Formula  Symmetry  Method  Remark  Result
interface of In$_x$Al$_{1-x}$P (x = 0.9375) with Hg$_{0.5}$Cd$_{0.3125}$Mg$_{0.1875}$Se, strained to InP (001)  -  ML-HSE06+SOC  this method failed a lab check  electron barrier from In$_{0.9375}$Al$_{0.0625}$P into Hg$_{0.5}$Cd$_{0.3125}$Mg$_{0.1875}$Se -0.7 eV
La2CuSn3  Cm  ML-r²SCAN  -  plasma frequency ω$_p$ 2.6 eV
tetragonal Ca$_3$Cs$_4$F$_{10}$  #139  ML-r²SCAN  -  electron band mass 0.5 m_0
amorphous silicon-antimony-tellurium-selenium (2 at.% Si, 10 at.% Sb, 8 at.% Te and 80 at.% Se)  -  ML-r2SCAN+D3  a learned potential made the glass  ΔE$_f$ 0.0 eV per atom